formula, symmetry, method, result
Sr7Zn2W2O15, R-3, "an ML model of a calculation of effective masses (r2SCAN on HSE06's structure, without spin-orbit coupling)", average hole effective mass 4.6 m₀
Sc2TeO6, P321, ML-DFT-r2SCAN, hole effective mass mh* 9.2 m₀
KH, Fm-3m, ML-r2SCAN+rVV10, hole effective mass mh* 1.78 m₀
C12H6Mn2Ge3, P-1, ML-r2SCAN+rVV10, hole effective mass mh* 10.2 m₀
P13H16N4OS, P-1, ML-r2SCAN+rVV10, hole effective mass mh* 7.0 m₀
Li12HoLuIn6O18, P2_1/c, ML-DFT-r2SCAN, hole effective mass mh* 2.61 m₀
Ba3Er2O5Cl2, I4/mmm, ML-DFT-r2SCAN, hole effective mass mh* 1.81 m₀
Mg2SnVO6, P-3m1, ML-r2SCAN+U, hole effective mass mh* 7.7 m₀